Predictions of a model fitted to DFT.

Calculations on tetragonal CuCoIn (P-4m2) with ML-r²SCAN yield a modulus of the electron spin polarization P(E_F) of 0 %.
Calculations on Hf3Fe3C (Fd-3m) with ML-GGA-PBEsol yield a modulus of the electron spin polarization P(E_F) of 8 %.
With ML-r²SCAN, we obtain for Fe6MnRh5 (Immm) a modulus of the electron spin polarization P(E_F) of 73 %.
With ML-OFR2, we obtain for Ti4Cu3Si4Mo2F3 (P2/m) a modulus of the electron spin polarization P(E_F) of 2 %.
Calculations on tetragonal RuCuSr2O6 (P4/mmm) with ML-r²SCAN yield a modulus of the electron spin polarization P(E_F) of 2 %.
With ML-r²SCAN, we obtain for cubic Cr6Hf6Te3Si (Pa-3) a modulus of the electron spin polarization P(E_F) of 3 %.
With ML-r²SCAN, we obtain for orthorhombic Ca6Fe6Au (Immm) a modulus of the electron spin polarization P(E_F) of 19 %.
With ML-r²SCAN, we obtain for hexagonal Bi2NiMg6 (P-62m) a modulus of the electron spin polarization P(E_F) of 4 %.
Calculations on Eu2InO4 (I4/mmm) with ML-r²SCAN yield a modulus of the electron spin polarization P(E_F) of 89 %.
Calculations on tetragonal Bi5Cu4CrSe4Br3 (P-4m2) with ML-r²SCAN+rVV10 yield a modulus of the electron spin polarization P(E_F) of 45 %.
With ML-r²SCAN, we obtain for cubic Ni4AgS8 (F-43m) a modulus of the electron spin polarization P(E_F) of 43 %.
Calculations on orthorhombic Ir2Gd7Se2 (Imm2) with ML-r²SCAN yield a modulus of the electron spin polarization P(E_F) of 2 %.